These calculated values have been blurred a little, so none is exact

Crystal  Symmetry  System  Functional  (+1/+2) charge transition level below the CBM [eV]
monoclinic HfO₂  #14  complex formed by Lu incorporated on the Hf sublattice and Cu in an interstitial position  approximate DFT-HSE06  5.11